ML estimates for known or invented materials (not simulated directly)

Formula; Space group; System; Functional; Surface formation energy [J/m²]
Hf4C3Bi; P63/mmc; (0001) surface; ML-r2SCAN; 0.9
Nb₄SnC₂P; No. 187; (11-22) face; ML-r2SCAN; 1.8
HfTi₂Sn; No. 111; (001) face; ML-r2SCAN+rVV10; 1.9
Ba₃Sc₄O₉; No. 146; (11-26) face; ML-r2SCAN; 1.2
UTaC₂; No. 62; (101) face; ML-r2SCAN; 2.6
VFe₆Co₂Si₃; No. 164; (10-12) face; ML-PBEsol; 2.7
LiBiO₂(OCa)₂; No. 15; (100) face; ML-r2SCAN+rVV10; 0.5
ScAlGe₃O₉; No. 2; (10-3) face; ML-r2SCAN; 1.3